Properties predicted by machine learning

Crystal; Theory; Remark; Predicted band gap E_g excluding band-tail states [eV]
amorphous Ge24As20Si10Se46; ML-DFT-HSE06; a learned potential made the glass; 1.99